* 2L-AcCl<sub>3</sub>: ML-r2SCAN+rVV10 (remark: this method failed a lab check) work of separation 0.290 J/m^2
* Cr(110)/ZnTiO<sub>3</sub>(0001) stack: ML-r2SCAN+rVV10 (remark: this method failed a lab check) work of separation 1.53 J/m^2
* Si(110)/Rh<sub>2</sub>Ge interface: ML-r²SCAN interface energy E<sub>int</sub> -0.82 J/m^2
* P63/mmc AuSn(10-10) on Ibam Ba2ZnSb2(110): ML-r2SCAN+rVV10 with HSE06 band edges (remark: this method failed a lab check) Schottky barrier to the conduction band 0.38 eV
* orthorhombic SnGe<sub>2</sub>Pd<sub>3</sub>Rh<sub>3</sub> [#62]: ML-HSE06+D3 ΔH<sub>f</sub> -0.50 eV/atom
* LiAlO2 [Pna21]: ML-r²SCAN static k value 5.92
* tetragonal Pd<sub>2</sub>Ni<sub>2</sub>Zn<sub>2</sub>SO<sub>7</sub> [#91]: ML-HSE predicted band gap E<sub>g</sub> 1.78 eV
* orthorhombic Sn<sub>3</sub>Li [#63], (010) facet: ML-r²SCAN surface energy per unit area 0.41 J/m^2
* triclinic Cr<sub>3</sub>SBr<sub>4</sub>Cl<sub>3</sub> [#1]: ML-r2SCAN+U+rVV10 m<sub>h</sub>* 4.5 m0
* rhombohedral RhGaLa<sub>2</sub>O<sub>6</sub> [#148]: ML-r²SCAN shear modulus of elasticity 66 GPa
* triclinic Cd<sub>7</sub>Mg<sub>8</sub>PbTe<sub>4</sub>Se<sub>12</sub> [#1]: ML-HSEsol ΔH<sub>f</sub> -0.97 eV/atom
* glassy SiAsTeSe (atomic ratio Si:As:Te:Se = 18:15:61:6): ML-r2SCAN with HSE06's shift (remark: a learned potential made the glass; this method failed a lab check) predicted Tauc gap 0.90 eV
* glassy Zr<sub>13.6</sub>Si<sub>12.5</sub>Al<sub>8.7</sub>O<sub>65.2</sub>: ML-r²SCAN (remark: a learned potential made the glass) low-frequency dielectric constant 10.7
* Li(110)/Ta<sub>2</sub>O<sub>5</sub>(111) stack: ML-r2SCAN+rVV10 (remark: this method failed a lab check) work of separation 1.72 J/m^2
* orthorhombic PdP<sub>2</sub>O<sub>6</sub>(210)/orthorhombic BiTaO<sub>4</sub>(010) stack: ML-r2SCAN+rVV10 with HSE06 band edges VBO (PdP<sub>2</sub>O<sub>6</sub> − BiTaO<sub>4</sub>) -1.13 eV
* Cs2KHg6Cl15 [R32]: ML-HSE predicted band gap E<sub>g</sub> 3.48 eV
* orthorhombic Cs<sub>2</sub>Se<sub>3</sub>(010)/cubic CeO<sub>2</sub>(110) stack: ML-r2SCAN+rVV10 with HSE06 band edges VBO (Cs<sub>2</sub>Se<sub>3</sub> − CeO<sub>2</sub>) 1.57 eV
* Fe26Al27NdSi2P [No. 63]: ML-r²SCAN Drude plasma frequency 1.86 eV
* monoclinic Ti<sub>8</sub>Hf<sub>14</sub>Si<sub>3</sub> [#12]: ML-GGA-PBEsol resistivity ρ at 300 K 210 μΩ·cm
* monoclinic YRbGeS<sub>4</sub> [#4], (100) facet: ML-r²SCAN valence band maximum below the vacuum level 4.90 eV
* tetragonal Ti<sub>2</sub>K<sub>4</sub>Si<sub>3</sub>O<sub>12</sub> [#83]: ML-r²SCAN ΔH<sub>f</sub> -2.90 eV/atom
* Pd on 3C-SiC(001): ML-r²SCAN interface energy E<sub>int</sub> -0.37 J/m^2
* monoclinic GaInZn<sub>3</sub>N<sub>4</sub> [#6], (011) facet: ML-r²SCAN surface energy per unit area 1.30 J/m^2
* CuPd(110)/CaZrO<sub>3</sub>(001) stack: ML-r2SCAN+rVV10 with HSE06 band edges Schottky barrier to the conduction band 2.34 eV
* hexagonal Th<sub>2</sub>PN<sub>2</sub>H [#182]: ML-evGW0 predicted band gap E<sub>g</sub> 1.89 eV
* rhombohedral Tl<sub>2</sub>O [#166]: ML-r2SCAN+rVV10 shear modulus of elasticity 13.6 GPa
* trigonal Re<sub>2</sub>PdO<sub>8</sub> [#147], vacancy-mediated palladium self-diffusion, ion charge: 2, path: the easiest: ML-r2SCAN on a learned potential's paths migration barrier 1.82 eV
* single-layer MoSe<sub>2</sub> supported on IrO<sub>2</sub>(110): ML-r2SCAN+rVV10 energy per unit area to separate the interface into unrelaxed slabs 0.51 J/m^2
* crystalline Mo<sub>3</sub>ZrN<sub>4</sub>/a-SiO<sub>2</sub> interface: ML-r²SCAN (remark: a learned potential made the glass; this method failed a lab check) effective work function (EWF) 3.50 eV
* Li(110)/BaO(001) stack: ML-r2SCAN+rVV10 with HSE06 band edges Schottky barrier to the conduction band 0.25 eV
* Zn2Ni7Sn2O13 [I-42m], (110) surface, from the bulk band edges: ML-r2SCAN+U valence band maximum below the vacuum level 5.71 eV
* rosiaite-type CoGeTeO<sub>6</sub>, neutral oxygen vacancy (VO), O-rich: ML-r²SCAN formation enthalpy 2.92 eV